Calculated results with some random noise added

Calculations on the Sc_{Si}-Ti_{Si} complex in 4H-SiC with approximate HSE06 yield a binding energy for neutral pair from neutral constituents (positive = bound) of -0.04 eV.

Calculations on the Al_{Ga}-Cl_{O} complex in beta-Ga₂O₃ (space group C2/m, monoclinic) with approximate HSE06 yield a binding energy for Al_{Ga}⁰ + Cl_{O}⁺¹ ⇌ (Al_{Ga}-Cl_{O})⁺¹ (positive = bound) of -0.2 eV.

With approximate HSE06, we obtain for the Ge_{Ga}-Vac_{Ga} complex in GaN a binding energy for Ge_{Ga}⁺¹ + Vac_{Ga}⁻¹ ⇌ (Ge_{Ga}-Vac_{Ga})⁰ (positive = bound) of 0.99 eV.

Calculations on B on Ga's site next to In on Ga's site in zinc-blende GaAs (space group F-43m) with approximate HSE06 yield a binding energy for B_{Ga}⁰ + In_{Ga}⁰ ⇌ (B_{Ga}-In_{Ga})⁰ (positive = bound) of -0.17 eV.

Calculations on the Bi_{Si}-Ge_{Si} complex in Si with approximate HSE06 yield a binding energy for E_F at midgap (positive = bound) of 0.31 eV.

Calculations on the Al_{Zr}-Fᵢ complex in m-ZrO₂ with approximate HSE06 (remark: Al_Zr–F_i(0) can rearrange into a lower defect; Al_Zr–F_i can rearrange into a lower defect; the host may rearrange around F_i(0); F_i can rearrange into a lower defect) yield a binding energy for Al_{Zr}⁰ + Fᵢ⁰ ⇌ (Al_{Zr}-Fᵢ)⁰ (positive = bound) of 1.88 eV.

Calculations on Zr on Si's site next to a vacancy of O in α-quartz SiO2 (space group P3221) with approximate HSE06 yield a binding energy for neutral pair from neutral constituents (positive = bound) of 0.31 eV.

Calculations on the Mg_{Hf}-Sc_{Hf} complex in monoclinic ordered Hf₀.₅Zr₀.₅O₂ (space group Pc, monoclinic) (an ordered alloy) with approximate HSE06 yield a binding energy for E_F at midgap (positive = bound) of -0.34 eV.

With approximate HSE06, we obtain for Sr on Hf's site next to interstitial F in monoclinic HfO2 (space group P21/c) (remark: Sr_Hf–F_i can rearrange into a lower defect; F_i can rearrange into a lower defect) a binding energy for Sr_{Hf}⁻² + Fᵢ⁻¹ ⇌ (Sr_{Hf}-Fᵢ)⁻³ (positive = bound) of 0.65 eV.